Estimated by a model fitted to DFT

According to estimated HSE06, Ag at a Hf site paired with Sr on the Hf site in monoclinic HfO2 has a binding energy for all-neutral constituents of 1.19 eV.